Compound	Space group	Case	Method	Remark	Result
β-AlInxGa1−xO3 (x = 0.25)/β-Al0.25In0.5Ga1.25O3 heterojunction, pseudomorphic on β-Al0.25Ga1.75O3(001)	-	-	an ML model of a dielectric-dependent hybrid with spin–orbit coupling	this method failed a lab check	valence band lineup (β-AlIn0.25Ga0.75O3 measured from β-Al0.25In0.5Ga1.25O3) -0.35 eV
Ti3Sn	#223	neutral vacant titanium site, titanium-rich environment	ML-DFT (r2SCAN)	-	defect formation enthalpy ΔH_f 1.78 eV
BaSrLa2O4	P2/m	-	ML-hybrid DFT (HSE06)	-	predicted energy band gap 0.00 eV
NbCuSn	#186	neutral vacant copper site, copper-rich environment	ML-DFT (r2SCAN)	-	defect formation enthalpy ΔH_f 0.38 eV
Zn3Os in contact with a-HfSiO4	-	-	ML-DFT (r2SCAN)	a learned potential made the glass; this method failed a lab check	effective work function 4.04 eV
YCuO2	P2/c	(011) surface	ML-DFT (r2SCAN)	-	E_vac − E_VBM 4.56 eV
Cd(0001)–MoSi2N4 monolayer interface	-	-	ML-r2SCAN+rVV10 with HSE06 band edges	this method failed a lab check	n-type Schottky barrier height 0.08 eV
Ni	Pm-3n	(110) surface	ML-DFT (r2SCAN)	-	work function 4.56 eV
Y2Pt3Si	#11	Si–Pt antisite pair, charge: 0	ML-DFT (r2SCAN)	-	energy required to interchange two atoms on nearby lattice sites 1.47 eV
SrZrO3/NaNbO3 heterojunction, pseudomorphic on SrTiO3(001)	-	-	an ML model of a dielectric-dependent hybrid with spin–orbit coupling	this method failed a lab check	conduction band lineup (NaNbO3 measured from SrZrO3) -2.19 eV
Ni(111)/LaGaO3(120) interface	-	-	ML-r2SCAN+rVV10 with HSE06 band edges	-	n-type Schottky barrier height 2.49 eV
Al0.1875Ga0.8125As/Si on GaAs(110)	-	-	ML-HSE06 with spin–orbit coupling	this method failed a lab check	conduction band lineup (Si measured from Al0.1875Ga0.8125As) -0.51 eV
Al(111) on NbC(110) (rock salt structure)	-	-	ML-r2SCAN+rVV10	this method failed a lab check	reversible work per unit area to separate the interface into two free surfaces 3.53 J/m²
a-B25H33Si19Ti23 (1.978 g/cc)	-	-	ML-r2SCAN+rVV10	a learned potential made the glass	Young's modulus E 121 GPa
SrLa2Y2HgTe8	#194	300 K	ML-r2SCAN+rVV10	-	lattice thermal conductivity without isotope scattering 0.83 W m⁻¹ K⁻¹
a-HfO2-Al2O3-MgO (14.3 mol% Al2O3 and 11.4 mol% MgO, balance HfO2)	-	-	ML-r2SCAN with HSE06's shift	a learned potential made the glass; this method failed a lab check	predicted optical band gap E_g from the Tauc plot 5.63 eV